At the ML-r2SCAN level, Bi2TaNa3O7 (P1, no. 1) shows an isotope-pure κph at T = 300 K, averaged over directions (BTE, r2SCAN) of 1.47 W/(m·K). At the ML-r2SCAN level, Co4SnS8 (F-43m) (at 300 K) shows an isotope-pure lattice thermal conductivity (LTC) of 14.2 W/(m·K). According to ML-r2SCAN+rVV10, Ac2Be2AlAg3Te6Se2 (P-1) (temperature: 300) has an isotope-pure κph at T = 300 K, averaged over directions (BTE, r2SCAN) of 0.58 W/(m·K). According to ML-r2SCAN, SnAl3LiSb2 (Imm2, no. 44) (temperature: 300) has an isotope-pure κph at T = 300 K, averaged over directions (BTE, r2SCAN) of 12.5 W/(m·K). According to ML-r2SCAN+rVV10, SiSb (Pmna, no. 53) (at 300 K) has an isotope-pure lattice thermal conductivity (LTC) of 14.4 W/(m·K). According to ML-r2SCAN+U, MnLiGeO4 (Imma, no. 74) (at 300 K) has an isotope-pure lattice thermal conductivity (LTC) of 16.2 W/(m·K). At the ML-r2SCAN level, LiNa2Cs6Ge9Sb3 (Pc, no. 7) shows an isotope-pure κph at T = 300 K, averaged over directions (BTE, r2SCAN) of 0.260 W/(m·K). According to ML-r2SCAN+rVV10, TiEr2S5 (Pnma, no. 62) (at 300 K) has an isotope-pure lattice thermal conductivity (LTC) of 3.4 W/(m·K). According to ML-r2SCAN+rVV10, KTlIn2TeSe3 (P4/mbm) (at 300 K) has an isotope-pure lattice thermal conductivity (LTC) of 0.58 W/(m·K). According to ML-r2SCAN, Ta2Fe4GaAl (P4/mmm) (at 300 K) has an isotope-pure lattice thermal conductivity (LTC) of 29.3 W/(m·K). According to ML-r2SCAN, ZnCdMgO3 (P21, no. 4) (at 300 K) has an isotope-pure lattice thermal conductivity (LTC) of 11.5 W/(m·K). According to ML-r2SCAN, Mn2SbPBrCl (P-1, no. 2) (at 300 K) has an isotope-pure lattice thermal conductivity (LTC) of 1.38 W/(m·K). At the ML-r2SCAN level, K2S3 (potassium trisulfide) (Cmc21, no. 36) shows an isotope-pure κph at T = 300 K, averaged over directions (BTE, r2SCAN) of 1.03 W/(m·K). According to ML-r2SCAN, Sr2MgC3O9 (Cc, no. 9) (temperature: 300) has an isotope-pure κph at T = 300 K, averaged over directions (BTE, r2SCAN) of 1.23 W/(m·K). At the ML-r2SCAN level, FeGa2S4 (iron thiogallate) (P-3m1, no. 164) (at 300 K) shows an isotope-pure lattice thermal conductivity (LTC) of 7.9 W/(m·K). At the ML-r2SCAN+U level, Co2Fe3Zn2Ba10Cl3O17 (R3m, no. 160) (at 300 K) shows an isotope-pure lattice thermal conductivity (LTC) of 1.68 W/(m·K). At the ML-r2SCAN level, Mn2BCr3Se8 (R-3m, no. 166) (at 300 K) shows an isotope-pure lattice thermal conductivity (LTC) of 9.1 W/(m·K). According to ML-r2SCAN+rVV10, GaSbTe3 (R3m) has an isotope-pure κph at T = 300 K, averaged over directions (BTE, r2SCAN) of 1.08 W/(m·K). At the ML-r2SCAN level, In3ZnAl2SiGe3F27 (R-3, no. 148) (temperature: 300) shows an isotope-pure κph at T = 300 K, averaged over directions (BTE, r2SCAN) of 0.65 W/(m·K). According to ML-r2SCAN, Ga2GeS (I-42d) has an isotope-pure κph at T = 300 K, averaged over directions (BTE, r2SCAN) of 10.2 W/(m·K). At the ML-r2SCAN level, LiAl5Se8 (F-43m) (at 300 K) shows an isotope-pure lattice thermal conductivity (LTC) of 5.5 W/(m·K). According to ML-r2SCAN, MoInSr2O6 (P21/c, no. 14) (at 300 K) has an isotope-pure lattice thermal conductivity (LTC) of 3.5 W/(m·K). At the ML-r2SCAN+rVV10 level, Sr3Y3In2PdAu3Se13 (Cm) (at 300 K) shows an isotope-pure lattice thermal conductivity (LTC) of 0.47 W/(m·K). According to ML-r2SCAN, C4H8O8V (Aea2, no. 41) (at 300 K) has an isotope-pure lattice thermal conductivity (LTC) of 1.53 W/(m·K). At the ML-r2SCAN level, GaIn3BAs5 (C2/c, no. 15) (temperature: 300) shows an isotope-pure κph at T = 300 K, averaged over directions (BTE, r2SCAN) of 9.4 W/(m·K). At the ML-r2SCAN+rVV10 level, Bi2ZnRb2Fr2 (R-3m, no. 166) (at 300 K) shows an isotope-pure lattice thermal conductivity (LTC) of 0.47 W/(m·K). According to ML-r2SCAN+rVV10, MoVAgS4 (Pmma, no. 51) (at 300 K) has an isotope-pure lattice thermal conductivity (LTC) of 5.9 W/(m·K). According to ML-r2SCAN+rVV10, Ga4MnMgSe8 (C2, no. 5) (at 300 K) has an isotope-pure lattice thermal conductivity (LTC) of 6.1 W/(m·K). According to ML-r2SCAN+rVV10, TlPO2 (P42/nmc) (at 300 K) has an isotope-pure lattice thermal conductivity (LTC) of 1.12 W/(m·K). According to ML-r2SCAN, ZnTlKSiTe4 (C2/c, no. 15) (temperature: 300) has an isotope-pure κph at T = 300 K, averaged over directions (BTE, r2SCAN) of 0.258 W/(m·K). According to ML-r2SCAN+rVV10, Mn2BaSb2 (P-3m1, no. 164) (at 300 K) has an isotope-pure lattice thermal conductivity (LTC) of 5.9 W/(m·K). At the ML-r2SCAN level, SrBAsO5 (strontium boroarsenate) (C2/c, no. 15) (at 300 K) shows an isotope-pure lattice thermal conductivity (LTC) of 5.2 W/(m·K).